ML estimates for known or invented materials

## CaZr2O5 (space group P21/c)
ML-r2SCANh results
electronic permittivity: 4.11

## TiAl(101) coating on BeO(11−20) (wurtzite type)
ML-r2SCAN+rVV10 results
remark: this method failed a lab check
work of separation: 0.82 J/m²

## RbB3O5 (space group P212121), (100) surface
ML-DFT (r2SCAN) results
ionization energy: 5.70 eV

## tetragonal H9C8SN2O (space group I4/mmm), C and H on each other's sites, charge: 0
ML-DFT (r2SCAN) results
energy to exchange two nearby atoms: 1.15 eV

## TiV4Ru5 (space group P4/mmm)
ML-DFT (r2SCAN) results
shear modulus: 99 GPa

## rhombohedral RbCaI3 (space group R3c)
ML-DFT (r2SCAN) results
predicted band gap: 4.55 eV

## weberite-type La3NbO7 (space group Pnma)
ML-hybrid DFT (HSE06) results
electronic permittivity: 4.27

## monoclinic K2GeCl4 (space group Cm), interstitial Cl diffusion, ion charge: -1, path: the easiest
ML-r2SCAN+rVV10 on a learned potential's paths results
migration barrier: 0.30 eV

## monoclinic ZrWO2N2 (space group P2_1)
ML-DFT (r2SCAN) results
remark: without LO-TO splitting
highest zone-center phonon frequency: 906 cm-1

## tetragonal Sr4UON4 (space group I4/m), neutral O vacancy (V_O), O-rich limit
ML-r2SCAN+U results
formation energy: 6.31 eV

## a-Si–Te–S (17 at.% Si, 58 at.% Te and 25 at.% S)
ML-r2SCAN+rVV10 results
remark: a learned potential made the glass
Young's modulus: 16.5 GPa

## amorphous indium silicon tungsten oxide (Si/(In+Si+W) = 0.24, W/(In+Si+W) = 0.08)
ML-r2SCAN with HSE06's shift results
remark: a learned potential made the glass; this method failed a lab check
predicted Tauc gap: 3.33 eV

## cubic Yb3LaSi24 (space group Im-3m)
ML-DFT (r2SCAN) results
formation energy: -0.14 eV/atom

## RhGa on β-Ga2O3(010)
ML-r2SCAN with HSE06 band edges results
remark: this method failed a lab check
electron barrier: 0.73 eV

## Al4TiO8 (space group C2/m), N on O's site
ML-r2SCAN with HSE06 band edges results
remark: further charges may be stable
transition level above valence band (0/-1): 1.91 eV

## orthorhombic Ti8V2Ni5Ag2Pt (120) surface (space group Pmm2)
ML-DFT (r2SCAN) results
work function: 4.04 eV

## amorphous SiO2/HfO2 with an oxide layer of 50% B and 50% Mg
ML-DFT (r2SCAN) results
remark: a learned potential made the glass; this method failed a lab check; the HfO2 is largely crystalline
threshold shift: -0.281 V

## rhombohedral HgAl4P4Se (space group R3m), Se-site N (N_Se)
ML-r2SCAN with HSE06 band edges results
remark: further charges may be stable
transition level above valence band (0/-1): 0.22 eV

## hexagonal Y3MnAlS7 (space group P6_3)
ML-DFT (r2SCAN) results
electronic permittivity by r2SCAN: 6.55

## amorphous Si90Mg10 oxynitride with 20% N
an ML model of a learned potential results
density: 2.46 g/cm³

## monoclinic Ca3Y13Mg9AsIr (space group Pm)
ML-DFT (r2SCAN) results
formation energy: -0.25 eV/atom

## GaAsSb (37.5% Sb)/Al0.5625Ga0.4375As0.125Sb0.875 heterostructure, coherently strained to (001)-oriented GaSb
ML-HSE06 + SOC results
remark: this method failed a lab check
hole barrier from the first layer into the second: 0.20 eV

## hexagonal SrIn2P2 (space group P6_3/mmc)
ML-hybrid DFT (HSE06) results
remark: without LO-TO splitting
highest zone-center phonon frequency: 290 cm-1

## monoclinic YWN3 (space group C2/c), N-site Br (Br_N)
ML-r2SCAN with HSE06 band edges results
remark: further charges may be stable
transition level above valence band (+1/0): 2.48 eV

## tetragonal AgCd2GaTe4 (111) surface (space group P4/nbm)
ML-DFT (r2SCAN) results
ionization energy: 5.32 eV

## rhombohedral Gd3GaO6 (21-34) surface (space group R-3)
ML-DFT (r2SCAN) results
surface energy: 1.18 J/m2

## amorphous Si96Sc4 oxynitride with 36% N
an ML model of a learned potential results
density: 2.62 g/cm³

## monoclinic Na2CeAg2S4 (space group C2/m), neutral Ag vacancy (V_Ag), Ag-rich limit
ML-r2SCAN+rVV10 results
formation energy: 0.92 eV

## amorphous hafnium bismuth tantalum strontium oxide (Bi/(Hf+Bi+Ta+Sr) = 0.26, Ta/(Hf+Bi+Ta+Sr) = 0.22, Sr/(Hf+Bi+Ta+Sr) = 0.13)
ML-r2SCAN with HSE06's shift results
remark: a learned potential made the glass; this method failed a lab check
predicted Tauc gap: 4.12 eV

## amorphous tin indium magnesium germanium oxide (In/(Sn+In+Mg+Ge) = 0.24, Mg/(Sn+In+Mg+Ge) = 0.24, Ge/(Sn+In+Mg+Ge) = 0.11)
ML-r2SCAN+rVV10 results
remark: a learned potential made the glass
formation energy: -1.99 eV/atom

## tetragonal Y3Ni8Ge2Mo4Rh4 (112) surface (space group I4/mmm)
ML-DFT (r2SCAN) results
work function: 4.00 eV

## tetragonal AgTh4Se3 (space group I4/mmm)
ML-r2SCAN+rVV10 results
plasma frequency: 3.43 eV